Values estimated by a neural network (not calculations)

Calculations on ScB$_{12}$(110)/rhombohedral MoS$_2$(0001) with ML-r²SCAN+rVV10 with HSE06 band edges (remark: this method failed a lab check) yield an n-type Schottky barrier height of 0.51 eV.
With ML-r²SCAN+rVV10, we obtain for ScEuN$_2$ (Fd-3m, cubic) a predicted bandgap energy of 0.00 eV.
With ML-r2SCAN, we obtain for La$_2$Co$_6$LiGe (C2/m, monoclinic) a predicted bandgap energy of 0.00 eV.
Calculations on a film of CuAl on GaN(0001) with ML-r²SCAN with HSE06 band edges (remark: this method failed a lab check) yield an n-type Schottky barrier height of 0.58 eV.